formula; space group; method; static dielectric constant
calcium cadmium selenide Ca₃CdSe₄; P4̄3m; ML-r2SCAN and r2SCAN+rVV10; 6.7